crystal & space group & case & functional & remark & result \\
\hline
tetragonal Bi$_{2}$OTe$_{2}$ & No. 129 & (100)-oriented surface, from the bulk band edges & ML-HSE06 & - & ionization potential (IP) 4.88 eV \\
rhombohedral AuLaO$_{2}$ & No. 166 & - & ML-HSEsol & - & formation enthalpy -2.30 eV atom⁻¹ \\
Y4Se3O3 & Pbcn & - & ML-r2SCANh & - & formation enthalpy -3.14 eV atom⁻¹ \\
Ho2Ta4NbC6 & P4/mmm & - & ML-PBEsol & - & modulus of rigidity 161 GPa \\
orthorhombic P$_{2}$Rb$_{2}$Se$_{6}$ & No. 71 & absolute temperature 300 K & ML-r2SCAN+rVV10 & - & isotopically pure κ$_{ph}$ 0.54 W m-1 K-1 \\
orthorhombic CsO$_{6}$SbTe & No. 74 & (011)-oriented surface & ML-r2SCAN & - & ionization potential (IP) 4.58 eV \\
tetragonal C$_{5}$H$_{5}$NO$_{3}$S & No. 121 & - & ML-r2SCAN & - & average electron effective mass 4.7 m₀ \\
ML tungsten disulfide/amorphous Ga$_{0.9}$Be$_{0.1}$O$_{1.05}$N$_{0.26}$ interface & - & - & ML-r2SCAN with hybrid band edges & a learned potential made the glass; this method failed a lab check & conduction band discontinuity (insulator relative to the semiconductor) -0.05 eV \\
Ti12MnFe18Co4 & Immm & - & ML-r2SCAN & - & formation enthalpy -0.19 eV atom⁻¹ \\
amorphous Sc2Si2O7 on monolayer MoS2 & - & - & ML-r2SCAN with hybrid band edges & a learned potential made the glass; this method failed a lab check & conduction band discontinuity (insulator relative to the semiconductor) 2.61 eV \\
film of Fdd2 Ba$_{3}$P$_{4}$ (110) on I4$_{1}$/a barium tungstate (001) & - & - & ML-r2SCAN+rVV10 & this method failed a lab check & W$_{sep}$ 0.58 J/m2 \\
triclinic C$_{24}$H$_{34}$N$_{2}$O$_{12}$ & No. 2 & (100)-oriented surface & ML-r2SCAN+rVV10 & - & ionization potential (IP) 5.53 eV \\
rhombohedral Ag$_{2}$HfO$_{6}$Te & No. 146 & Hf-site Ti & an ML model of the study of a defect (r2SCAN, against HSE06's band edges, with one trapped carrier's self-interaction removed) & further charges may be stable & defect formation energy E$_{f}$ (E$_{F}$ at midgap, most favorable chemical potentials) 0.32 eV \\
LaZrTiMg3 & P3m1 & - & ML-r2SCAN+rVV10 & - & predicted E$_{gap}$ 0.00 eV \\
amorphous SiO2/HfO2 with an oxide layer of 75% P and 25% In & - & - & ML-r2SCAN & a learned potential made the glass; this method failed a lab check; the HfO2 is largely crystalline & threshold voltage shift -0.386 V \\
monoclinic La$_{2}$MnP$_{15}$ & No. 11 & P-site O & ML-r2SCAN+rVV10 with HSE06 band edges & further charges may be stable & acceptor ionization energy (0/-1) 0.80 eV \\
cubic CaO$_{3}$Zr & No. 204 & (100)-oriented surface & ML-r2SCAN & - & surface formation energy 1.28 J/m2 \\
BRuO3 & R-3c & (21-31) surface & ML-r2SCAN & - & workfunction 5.34 eV \\
Nb3Ga on Si(111), with segregated S & - & - & ML-r2SCAN with HSE06 band edges & this method failed a lab check & Φ$_{Bn}$ 0.38 eV \\
cubic ordered InSb$_{0.125}$P$_{0.875}$ & No. 216 & migration of the In interstitial, ion charge: 3, path: the easiest & ML-HSE06 on a learned potential's paths & - & migration energy barrier 0.73 eV \\
monoclinic Hg$_{2}$S$_{3}$Zn & No. 9 & neutral S vacancy defect, S-rich & ML-r2SCAN+rVV10 & - & formation enthalpy 1.60 eV \\
amorphous B$_{43}$C$_{39}$H$_{18}$ (density 2.484 g/cm³) & - & - & ML-r2SCAN+rVV10 & a learned potential made the glass & modulus of elasticity in tension 360 GPa \\
hexagonal Al$_{2}$Au$_{9}$HfMg$_{6}$ & No. 194 & - & ML-r2SCAN & - & resistivity ρ at 300 K 21.5 micro-ohm cm \\
hexagonal GaPt$_{2}$Zn$_{2}$ & No. 194 & (10$\bar{1}$2)-oriented surface & ML-RPBE & - & RPBE adsorption energy of CO -0.77 eV \\